Q: What does ML-r²SCAN+rVV10 give for monolayer ZrSe3 on Ru(10-11)?
A: The unrelaxed work of separation W_sep is 2.81 J/m2.

Q: What does ML-r²SCAN+rVV10 with HSE06 band edges give for the Ag(110)/CaSO₄(010) interface (remark: this method failed a lab check)?
A: The electron Schottky barrier is 3.51 eV.

Task: estimate the ML-r²SCAN+rVV10 result for amorphous Sn34Sb34Te32 (remark: a learned potential made the glass).
Answer: elastic modulus 29.5 GPa

Task: estimate the ML-r²SCAN+rVV10 result for K₁₀Np₃Sn₆Cl₈F₂₆ in P1.
Answer: me* 44 m_e

Task: estimate the ML-DFT-HSE06 result for NiRh₄ZnIn₂ in P4/mmm.
Answer: estimated bandgap 0.00 eV

Task: estimate the ML-DFT-r2SCAN result for LiTbN₂ in P4/nmm (remark: 4f levels left out).
Answer: estimated bandgap 0.00 eV

Q: What does an ML model of a dielectric-dependent hybrid + spin-orbit coupling give for a β-AlIn₀.₂₅Ga₀.₇₅O₃/β-Ga₂O₃ heterostructure, (010) orientation, at the in-plane lattice constant of β-Al₀.₂₅In₀.₂₅Ga₁.₅O₃ (remark: this method failed a lab check)?
A: The conduction band offset (β-Ga₂O₃ relative to β-AlIn₀.₂₅Ga₀.₇₅O₃) is -0.62 eV.

Task: estimate the ML-r²SCAN+rVV10 with HSE06 band edges result for a Sr atom occupying a K lattice site in KCuS in Pnma (remark: further charges may be stable).
Answer: transition level ε(+/0) measured from the VBM 2.64 eV

Task: estimate the ML-DFT-r2SCAN result for a crystalline Pd₃Mo gate on a-ZrO₂ (remark: a learned potential made the glass).
Answer: unrelaxed work of separation 2.03 J/m2

Task: estimate the ML-DFT-HSE06 result for Ca2PdCrF8 in C2/m.
Answer: estimated bandgap 2.58 eV

Q: What does an ML model of a dielectric-dependent hybrid + spin-orbit coupling give for a Ba₀.₅Sr₀.₅Zr₀.₇₅Hf₀.₂₅O₃/PbHfO₃ heterostructure, (001) orientation, at the in-plane lattice constant of Sr₀.₅Ca₀.₅Zr₀.₇₅Ti₀.₂₅O₃ (remark: this method failed a lab check)?
A: The conduction band offset (PbHfO₃ relative to Ba₀.₅Sr₀.₅Zr₀.₇₅Hf₀.₂₅O₃) is -1.14 eV.

Task: estimate the ML-r²SCAN+rVV10 result for a-Hf₂₂.₇Y₁₁.₂Al₇.₄O₂₉.₃N₂₉.₃ (remark: a learned potential made the glass).
Answer: elastic modulus 143 GPa

Task: estimate the ML-RPBE result for the BaCo₂(3 1 1) surface in Fd3̄m.
Answer: Ead of O using RPBE -1.44 eV

Q: What does ML-DFT-r2SCAN give for the KAmGeS₄(1 0 0) surface in P2₁?
A: The specific surface energy is 0.23 J/m2.

Task: estimate the ML-DFT-r2SCAN result for a crystalline Mo₃Zn gate on a-SiO₂ (remark: a learned potential made the glass; this method failed a lab check).
Answer: effective gate work function φm,eff 4.21 eV

Task: estimate the ML-DFT-r2SCAN result for H and C on each other's sites in C28H40O2 in P-1 (charge: 0).
Answer: energy required to interchange two atoms on nearby lattice sites 0.65 eV